Estimates, from a fitted model

Table. ML-estimated fundamental band gap [electronvolts].
AgInZr2Cs2Cl14 = 3.61
YZn3Se2Br6 = 3.05
Cs2NaBiBr3.04F2.96 = 3.31
F-43m In0.9Ga0.1As = 0.49
RhO3 = 1.11
CoSrSeF = 1.22
RbSbBr3 = 2.06
CuSb0.54Bi0.46S2 = 1.18
GdH7Mg2Pd = 1.50
WCs4O5 = 3.86
NaRbO = 3.07
Eu2SBr2O11 = 3.18
RbLaTiO4 = 4.15
Ba2As1.48Sb0.52S5 (No. 4) = 1.97
BiSr3F9 = 5.70
LiAlS2 (lithium aluminum disulfide) = 4.84